Surrogate-model predictions

{"compound": "cubic ScPt3 (100) on hexagonal TlInS2 (0001)", "method": "ML-estimated r2SCAN+rVV10", "remark": "this method failed a lab check: work of separation", "ideal work of separation (W_sep) [J/m²]": 1.15}
{"compound": "tetragonal TaP (101) on hexagonal Nb2AlC (0001)", "method": "ML-estimated r2SCAN+rVV10", "ideal work of separation (W_sep) [J/m²]": 4.57}
{"compound": "tetragonal Ti5Te4 (100) on tetragonal Hf3Si2 (110)", "method": "ML-estimated r2SCAN+rVV10", "ideal work of separation (W_sep) [J/m²]": 2.7}
{"compound": "Im-3m Nb(100) on P63/mmc C(0001)", "method": "ML-estimated r2SCAN+rVV10", "ideal work of separation (W_sep) [J/m²]": 1.4}
{"compound": "cubic AgCl (100) on trigonal BaZnO2 (01-12)", "method": "ML-estimated r2SCAN+rVV10", "ideal work of separation (W_sep) [J/m²]": 0.87}
{"compound": "CoAl(110) on N-ended Ti3AlN(111) (antiperovskite structure)", "method": "ML-estimated r2SCAN+rVV10", "remark": "this method has passed no lab check, and failed one on pairs that react", "separation work [J/m²]": 3.22}
{"compound": "Ag(001) on TaSi2(10−11) (C40 structure)", "method": "ML-estimated r2SCAN+rVV10", "remark": "this method has passed no lab check, and failed one on pairs that react", "separation work [J/m²]": 2.26}
{"compound": "cubic LaSn3 (111) on chalcopyrite MgGeP2 (100)", "method": "ML-estimated r2SCAN+rVV10", "remark": "this method failed a lab check: work of separation", "ideal work of separation (W_sep) [J/m²]": 1.24}
{"compound": "P4/nmm CuMnAs(100) on P21/c Co2Al9(101)", "method": "ML-estimated r2SCAN+rVV10", "ideal work of separation (W_sep) [J/m²]": 2.61}
{"compound": "cubic AgBr (100) on rhombohedral Sr2NBr (0001)", "method": "ML-estimated r2SCAN+rVV10", "ideal work of separation (W_sep) [J/m²]": 0.58}
{"compound": "tetragonal MnIr (112) on orthorhombic Cu2SnTe3 (121)", "method": "ML-estimated r2SCAN+rVV10", "ideal work of separation (W_sep) [J/m²]": 2.19}
{"compound": "cubic MgPd (111) on trigonal Pr2O3 (0001)", "method": "ML-estimated r2SCAN+rVV10", "remark": "this method failed a lab check: work of separation", "ideal work of separation (W_sep) [J/m²]": 1.25}
{"compound": "P21/m TaSe3(001) on R-3 Ba2BiSbO6(10-14)", "method": "ML-estimated r2SCAN+rVV10", "remark": "this method failed a lab check: work of separation", "ideal work of separation (W_sep) [J/m²]": 0.5}
{"compound": "tetragonal Ca4Sb2O (001) on cubic CsPbF3 (100)", "method": "ML-estimated r2SCAN+rVV10", "ideal work of separation (W_sep) [J/m²]": 0.85}
{"compound": "fcc Pt (110) on orthorhombic InI (001)", "method": "ML-estimated r2SCAN+rVV10", "remark": "this method failed a lab check: work of separation", "ideal work of separation (W_sep) [J/m²]": 1.79}
{"compound": "Fm-3m LiI(100) on F-43m InAs(110)", "method": "ML-estimated r2SCAN+rVV10", "ideal work of separation (W_sep) [J/m²]": 0.36}
{"compound": "Pnma GdScO3(110) on Pna21 MgSiN2(010)", "method": "ML-estimated r2SCAN+rVV10", "ideal work of separation (W_sep) [J/m²]": 2.15}
{"compound": "Pm-3m NbO(100) on R-3m KSmS2(0001)", "method": "ML-estimated r2SCAN+rVV10", "remark": "this method failed a lab check: work of separation", "ideal work of separation (W_sep) [J/m²]": 0.58}
{"compound": "I4/mmm TiAl3(001) on Fm-3m CaSe(100)", "method": "ML-estimated r2SCAN+rVV10", "remark": "this method failed a lab check: work of separation", "ideal work of separation (W_sep) [J/m²]": 0.79}
{"compound": "rock-salt GdSb (100) on tetragonal BaTiO3 (100)", "method": "ML-estimated r2SCAN+rVV10", "remark": "this method failed a lab check: work of separation", "ideal work of separation (W_sep) [J/m²]": 1.66}
{"compound": "cubic BP (110) on perovskite CaSnO3 (100)", "method": "ML-estimated r2SCAN+rVV10", "ideal work of separation (W_sep) [J/m²]": 2.38}
{"compound": "hexagonal Ti (0001) on α-Ta (111)", "method": "ML-estimated r2SCAN+rVV10", "ideal work of separation (W_sep) [J/m²]": 4.77}
{"compound": "orthorhombic SrSn (001) on orthorhombic OsP2 (001)", "method": "ML-estimated r2SCAN+rVV10", "remark": "this method failed a lab check: work of separation", "ideal work of separation (W_sep) [J/m²]": 1.84}
{"compound": "Im-3m Nb(110) on Cc Ga2S3(010)", "method": "ML-estimated r2SCAN+rVV10", "remark": "this method failed a lab check: work of separation", "ideal work of separation (W_sep) [J/m²]": 2.15}